At the ML-r2SCAN+rVV10 with HSE06 band edges level, Ir(111) on Si3N4(10−10) (β-silicon nitride structure) shows a Schottky barrier Φ_n of 3.98 eV.
At the ML-r2SCAN+rVV10 with HSE06 band edges level, the potassium(110)–calcium tungstate (112) interface shows a Schottky barrier Φ_n of 0.37 eV.
According to ML-r2SCAN+rVV10 with HSE06 band edges, the ruthenium(0001)–yttrium fluoride (111) interface has a Schottky barrier Φ_n of 4.17 eV.
At the ML-r2SCAN+rVV10 with HSE06 band edges level, the CuZn(110)–lead tungstate (101) interface shows a Schottky barrier Φ_n of 1.96 eV.